## orthorhombic Sr3CaO4 (space group No. 65), Mg-for-Ca substitution (Mg_Ca)
ML-HSE06 results
remark: further charges may be stable
E(+1/0) - E_VBM: 0.36 eV

## tetragonal Cd2SnSiP4 (space group No. 82), In-for-Cd substitution (In_Cd)
ML-HSE06 results
remark: further charges may be stable
E(+1/0) - E_VBM: 1.92 eV

## monoclinic Cu2CdSnSe3S (space group No. 8), Ga-for-Sn substitution (Ga_Sn)
ML-HSE06 results
remark: further charges may be stable
E(+1/0) - E_VBM: 0.01 eV

## MgCd4Te5 (space group I-4m2), Li on Mg's site
ML-HSE06 results
remark: further charges may be stable
E(+1/0) - E_VBM: 0.04 eV

## MgHfO3 (space group Pnma), Si on Mg's site
ML-r2SCAN with HSE06 band edges results
remark: further charges may be stable
E(+1/0) - E_VBM: 5.09 eV

## orthorhombic Ba2VN3 (space group No. 64), Se-for-N substitution (Se_N)
ML-DD-RSH-CAM results
remark: further charges may be stable
E(+1/0) - E_VBM: 1.88 eV

## DyBi2O4I (space group P4/mmm), Hf on Dy's site
ML-r2SCAN with HSE06 band edges results
remark: further charges may be stable; 4f levels left out
E(+1/0) - E_VBM: 2.13 eV

## rhombohedral GaAlAs2 (space group No. 160), As on the Al site (As_Al)
ML-HSE06 results
remark: further charges may be stable
E(+1/0) - E_VBM: 1.01 eV

## Sr5Ga6O14 (space group P21/c), Co on Ga's site
ML-HSE06 results
remark: further charges may be stable
E(+1/0) - E_VBM: 1.09 eV

## tetragonal strontium phosphide (space group No. 122), P on the Sr site (P_Sr)
ML-DD-RSH-CAM results
remark: further charges may be stable
E(+1/0) - E_VBM: 0.99 eV

## monoclinic InSbO3 (space group No. 15), Cl-for-O substitution (Cl_O)
ML-r2SCAN+rVV10 with HSE06 band edges results
remark: further charges may be stable
E(+1/0) - E_VBM: 2.94 eV

## hexagonal magnesium telluride (space group No. 186), In-for-Te substitution (In_Te)
ML-r2SCAN+rVV10 with HSE06 band edges results
remark: further charges may be stable
E(+1/0) - E_VBM: 1.67 eV

## monoclinic RaCa(BO3)F (space group No. 8), F monovacancy (V_F)
ML-DD-RSH-CAM results
remark: further charges may be stable
E(+1/0) - E_VBM: 5.80 eV

## tetragonal Hf3ZrO8 (space group No. 121), Al-for-Hf substitution (Al_Hf)
ML-HSE06 results
remark: further charges may be stable
E(+1/0) - E_VBM: 1.05 eV

## Na3Pb2NpS6 (space group C2/m), Pb on Np's site
ML-HSE06 results
remark: further charges may be stable
E(+1/0) - E_VBM: 0.37 eV

## cubic Ca6BiSbN2 (space group No. 225), La-for-Ca substitution (La_Ca)
ML-r2SCAN with HSE06 band edges results
remark: further charges may be stable
E(+1/0) - E_VBM: 1.09 eV

## cubic magnesium phosphide (space group No. 206), Se-for-P substitution (Se_P)
ML-r2SCAN with HSE06 band edges results
remark: further charges may be stable
E(+1/0) - E_VBM: 2.25 eV

## orthorhombic PZT 20/80 (space group No. 35), Cr-for-Pb substitution (Cr_Pb)
ML-r2SCAN with HSE06 band edges results
remark: further charges may be stable
E(+1/0) - E_VBM: 1.83 eV

## tetragonal Mg2SnSiP4 (space group No. 82), O-for-P substitution (O_P)
ML-r2SCAN with HSE06 band edges results
remark: further charges may be stable
E(+1/0) - E_VBM: 0.96 eV

## rhombohedral PtO2N2 (space group No. 166), F-for-O substitution (F_O)
ML-DD-RSH-CAM results
remark: further charges may be stable
E(+1/0) - E_VBM: 2.03 eV

## tetragonal lutetium tantalate (space group No. 88), Cl-for-O substitution (Cl_O)
ML-r2SCAN with HSE06 band edges results
remark: further charges may be stable
E(+1/0) - E_VBM: 4.54 eV

## tetragonal LaMnAsO (space group No. 129), La on the Mn site (La_Mn)
ML-r2SCAN with HSE06 band edges results
remark: further charges may be stable
E(+1/0) - E_VBM: 1.33 eV

## monoclinic lanthanum niobate (space group No. 15), Cl-for-O substitution (Cl_O)
ML-r2SCAN with HSE06 band edges results
remark: further charges may be stable
E(+1/0) - E_VBM: 3.89 eV

## monoclinic C17H18Br2N2O (space group No. 15), O interstitial (O_i)
ML-r2SCAN with HSE06 band edges results
remark: further charges may be stable
E(+1/0) - E_VBM: 0.40 eV

## trigonal Zn2AlAsS2 (space group No. 156), Cl-for-S substitution (Cl_S)
ML-r2SCAN with HSE06 band edges results
remark: further charges may be stable
E(+1/0) - E_VBM: 2.19 eV

## KZn2AlO4 (space group I-42m, tetragonal), K on the Zn site
ML-HSE06 results
remark: further charges may be stable
E(+1/0) - E_VBM: 0.17 eV

## CaY2S4 (space group Pnma), Th on Y's site
ML-r2SCAN with HSE06 band edges results
remark: further charges may be stable
E(+1/0) - E_VBM: 2.48 eV

## monoclinic MgHgTe2 (space group No. 8), Hg interstitial (Hg_i)
ML-HSE06 results
remark: further charges may be stable
E(+1/0) - E_VBM: 1.16 eV

## Nb2NiRuSn2 (space group I-42d), Sb on Sn's site
ML-HSE06 results
remark: further charges may be stable
E(+1/0) - E_VBM: 0.57 eV

## cubic zinc gallate (space group No. 227), Zn interstitial (Zn_i)
ML-r2SCAN with HSE06 band edges results
remark: further charges may be stable
E(+1/0) - E_VBM: 4.38 eV

## monoclinic zirconium molybdate (space group No. 12), O interstitial (O_i)
ML-HSE06 results
remark: further charges may be stable
E(+1/0) - E_VBM: 1.66 eV

## cubic MgCd3Se4 (space group No. 215), In-for-Cd substitution (In_Cd)
ML-HSE06 results
remark: further charges may be stable
E(+1/0) - E_VBM: 2.05 eV